{"compound": "NaBiO3", "space_group": "R-3", "system": "Gd on Na's site", "method": "ML-hybrid DFT (HSE06)", "remark": "further charges may be stable; 4f levels left out", "transition level above valence band (0/-1) [eV]": 2.77}
{"compound": "grossular (Ca3Al2Si3O12)", "system": "N_O defect", "method": "ML-r2SCAN with HSE06 band edges", "remark": "further charges may be stable", "transition level above valence band (0/-1) [eV]": 3.23}
{"compound": "Sr(SCN)2", "space_group": "C2/c", "system": "As on S's site", "method": "ML-r2SCAN with HSE06 band edges", "remark": "further charges may be stable", "transition level above valence band (0/-1) [eV]": 2.51}
{"compound": "Au2(SeO3)2(SeO4)", "space_group": "#36", "system": "Ni_Au defect", "method": "ML-hybrid DFT (HSE06)", "remark": "further charges may be stable", "transition level above valence band (0/-1) [eV]": 1.58}
{"compound": "Ga4CS4", "space_group": "#36", "system": "Va_C defect", "method": "ML-hybrid DFT (HSE06)", "remark": "further charges may be stable", "transition level above valence band (0/-1) [eV]": 1.97}
{"compound": "CuAlSeS", "space_group": "I212121", "system": "interstitial H", "method": "ML-r2SCAN with HSE06 band edges", "remark": "further charges may be stable", "transition level above valence band (0/-1) [eV]": 1.29}
{"compound": "nickel dioxide (NiO2)", "space_group": "#164", "system": "Pd_Ni defect", "method": "ML-hybrid DFT (HSE06)", "remark": "further charges may be stable", "transition level above valence band (0/-1) [eV]": 1.87}
{"compound": "calcium titanate-type magnesium aluminate", "system": "Cl_Mg defect", "method": "ML-r2SCAN with HSE06 band edges", "remark": "further charges may be stable", "transition level above valence band (0/-1) [eV]": 3.82}
{"compound": "Sc2VO5", "space_group": "#36", "system": "Li_V defect", "method": "ML-DD-RSH-CAM", "remark": "further charges may be stable", "transition level above valence band (0/-1) [eV]": 2.12}
{"compound": "CoPSe", "space_group": "P213", "system": "interstitial H", "method": "ML-hybrid DFT (HSE06)", "remark": "further charges may be stable", "transition level above valence band (0/-1) [eV]": 1.50}
{"compound": "Sr2ZnBiP", "space_group": "P21/m", "system": "Sr vacancy", "method": "ML-hybrid DFT (HSE06)", "remark": "further charges may be stable", "transition level above valence band (0/-1) [eV]": 0.00}
{"compound": "HgZn2Te3", "space_group": "#9", "system": "Zn_Te defect", "method": "ML-DD-RSH-CAM", "remark": "further charges may be stable", "transition level above valence band (0/-1) [eV]": 1.28}
{"compound": "In4As3P", "space_group": "P-43m", "system": "Mg on In's site", "method": "ML-DD-RSH-CAM", "remark": "further charges may be stable", "transition level above valence band (0/-1) [eV]": 0.01}
{"compound": "Cu2CdGeS4", "space_group": "Pmn21", "system": "Sb on Ge's site", "method": "ML-r2SCAN with HSE06 band edges", "remark": "further charges may be stable", "transition level above valence band (0/-1) [eV]": 1.23}
{"compound": "Mg2GeSe4", "space_group": "Pnma", "system": "Li on Mg's site", "method": "ML-r2SCAN with HSE06 band edges", "remark": "further charges may be stable", "transition level above valence band (0/-1) [eV]": 0.42}
{"compound": "Zn2TeSe", "space_group": "I-42d", "system": "Cr on Zn's site", "method": "ML-hybrid DFT (HSE06)", "remark": "further charges may be stable", "transition level above valence band (0/-1) [eV]": 1.61}
{"compound": "Ga2GeS", "space_group": "#7", "system": "Ga_S defect", "method": "ML-hybrid DFT (HSE06)", "remark": "further charges may be stable", "transition level above valence band (0/-1) [eV]": 0.35}
{"compound": "ordered Mg0.75Hg0.25S", "space_group": "#65", "system": "As_S defect", "method": "ML-r2SCAN with HSE06 band edges", "remark": "further charges may be stable", "transition level above valence band (0/-1) [eV]": 0.77}
{"compound": "Y3Sc5O12", "space_group": "#230", "system": "Ca_Y defect", "method": "ML-DD-RSH-CAM", "remark": "further charges may be stable", "transition level above valence band (0/-1) [eV]": 1.75}
{"compound": "CsInO2", "space_group": "#194", "system": "In_i defect", "method": "ML-hybrid DFT (HSE06)", "remark": "further charges may be stable", "transition level above valence band (0/-1) [eV]": 3.30}
{"compound": "LiZnAlS3", "space_group": "Cmc21", "system": "Li vacancy", "method": "ML-hybrid DFT (HSE06)", "remark": "further charges may be stable", "transition level above valence band (0/-1) [eV]": 0.65}
{"compound": "NbS4", "space_group": "#15", "system": "F_S defect", "method": "ML-r2SCAN+rVV10 with HSE06 band edges", "remark": "further charges may be stable", "transition level above valence band (0/-1) [eV]": 0.46}
{"compound": "barium hexafluorostannate (BaSnF6)", "space_group": "#148", "system": "Al_Sn defect", "method": "ML-r2SCAN with HSE06 band edges", "remark": "further charges may be stable", "transition level above valence band (0/-1) [eV]": 3.20}
{"compound": "InAlTe2", "space_group": "R3m", "system": "Te on Al's site", "method": "ML-hybrid DFT (HSE06)", "remark": "further charges may be stable", "transition level above valence band (0/-1) [eV]": 0.35}
{"compound": "CuSCN", "space_group": "R3m", "system": "O on S's site", "method": "ML-r2SCAN with HSE06 band edges", "remark": "further charges may be stable", "transition level above valence band (0/-1) [eV]": 2.24}
{"compound": "Y3ScS6", "space_group": "Cmc21", "system": "S on Sc's site", "method": "ML-r2SCAN+rVV10 with HSE06 band edges", "remark": "further charges may be stable", "transition level above valence band (0/-1) [eV]": 1.07}
{"compound": "K3SmSb2", "space_group": "#72", "system": "Va_Sb defect", "method": "ML-hybrid DFT (HSE06)", "remark": "further charges may be stable; 4f levels left out", "transition level above valence band (0/-1) [eV]": 1.87}
{"compound": "KHSiO3", "space_group": "#64", "system": "Nb_O defect", "method": "ML-hybrid DFT (HSE06)", "remark": "further charges may be stable", "transition level above valence band (0/-1) [eV]": 4.84}
{"compound": "magnesium orthogermanate (Mg2GeO4)", "space_group": "#12", "system": "Nb_Ge defect", "method": "ML-DD-RSH-CAM", "remark": "further charges may be stable", "transition level above valence band (0/-1) [eV]": 6.48}
{"compound": "ordered Mg0.75Cd0.25Te", "space_group": "#215", "system": "Br_Te defect", "method": "ML-r2SCAN+rVV10 with HSE06 band edges", "remark": "further charges may be stable", "transition level above valence band (0/-1) [eV]": 2.60}
{"compound": "Mg2ZnS3", "space_group": "#62", "system": "Zn_Mg defect", "method": "ML-r2SCAN with HSE06 band edges", "remark": "further charges may be stable", "transition level above valence band (0/-1) [eV]": 4.11}
{"compound": "zinc silicon arsenide (ZnSiAs2)", "space_group": "#122", "system": "As_Zn defect", "method": "ML-r2SCAN with HSE06 band edges", "remark": "further charges may be stable", "transition level above valence band (0/-1) [eV]": 1.29}